Estimates for ideal, clean interfaces

## antifluorite Rh₂P(111) deposited on cubic Rb₂O(110)
ML-estimated r2SCAN+rVV10 results
remark: this method failed a lab check: work of separation
work of separation: 1.13 J/m²

## fcc Rh(100) deposited on orthorhombic PtSi(101)
ML-estimated r2SCAN+rVV10 results
work of separation: 4.1 J/m²

## F-43m ScPdSb(110) on Fm-3m PbSe(100)
ML-estimated r2SCAN+rVV10 results
work of separation: 1.23 J/m²

## Fm-3m NdSe(100) on P-421m BaSe3(100)
ML-estimated r2SCAN+rVV10 results
remark: this method failed a lab check: work of separation
work of separation: 1.4 J/m²

## hexagonal NdGa₂(0001) deposited on 1T-PdTe₂(0001)
ML-estimated r2SCAN+rVV10 results
work of separation: 2.59 J/m²

## I-42d ZnSnSb2(101) on F-43m InSb(110)
ML-estimated r2SCAN+rVV10 results
work of separation: 0.84 J/m²

## Cmcm LaRh(111) on P-3m1 La2O3(01-11)
ML-estimated r2SCAN+rVV10 results
remark: this method failed a lab check: work of separation
work of separation: 0.97 J/m²

## hexagonal MoSe₂(0001) deposited on monoclinic AlGa₃N₄(010) [wurtzite (11-20)]
ML-estimated r2SCAN+rVV10 results
work of separation: 0.39 J/m²

## TiSi2-type RuAl₂(001) deposited on trigonal AgScSe₂(10-12)
ML-estimated r2SCAN+rVV10 results
work of separation: 1.39 J/m²

## fluorite-type PrH₂(110) deposited on rhombohedral BiAlO₃(11-20)
ML-estimated r2SCAN+rVV10 results
remark: this method failed a lab check: work of separation
work of separation: 2.7 J/m²

## tetragonal SnF₄(001) deposited on trigonal MgBe₂N₂(10-11)
ML-estimated r2SCAN+rVV10 results
work of separation: 0.76 J/m²

## hcp Os(10-11) deposited on hexagonal Ti₃Se₄(10-10)
ML-estimated r2SCAN+rVV10 results
work of separation: 2.58 J/m²

## monoclinic TaON(100) deposited on B1 KI(100)
ML-estimated r2SCAN+rVV10 results
work of separation: 0.61 J/m²

## β′-TaRu(101) deposited on tetragonal WSi₂(001)
ML-estimated r2SCAN+rVV10 results
work of separation: 4.42 J/m²

## Al₃Sc(111) on top of HfO₂(210) (polar orthorhombic hafnia structure)
ML-estimated r2SCAN+rVV10 results
remark: this method failed a lab check: a work of adhesion's change between two substrates
work of separation: 1.43 J/m²

## fcc Cu(111) deposited on cubic BeS(110)
ML-estimated r2SCAN+rVV10 results
remark: this method failed a lab check: work of separation
work of separation: 0.89 J/m²